These calculated values have been blurred a little, so none is exact.

The metastable transition level above valence band (-2/-3) that approximate r2SCAN assigns to the Sr_Hf–F_O pair in hafnium oxide (Pca21) is 4.34 eV.
In approximate r2SCAN, the metastable transition level above valence band (-4/-5) associated with the Ta_Hf–Mg_Hf pair in ferroelectric orthorhombic hafnium oxide (remark: some electrons of Mg_Hf–Ta_Hf(-5) may be the host's own; Mg_Hf–Ta_Hf(-5) may not be converged) is 4.44 eV.
In the case of the Vac_La–Hf_La pair in hexagonal lanthanum oxide (P-3m1), the metastable transition level above valence band (-1/-2) from approximate r2SCAN is 0.63 eV.
In the case of the H_i–F_O pair in sinoite (disilicon dinitride oxide) (remark: the host may rearrange around F_O–H_i(0)), the metastable transition level above valence band (+1/0) from approximate HSE06 is 0.80 eV.
In the case of the Si_Hf–N_O pair in HZO (Pc, chemically ordered alloy) (remark: N_O–Si_Hf(+5) has rearranged away from the named sites; N_O–Si_Hf(+5) may not be converged), the metastable transition level above valence band (+6/+5) from approximate r2SCAN is -0.42 eV.
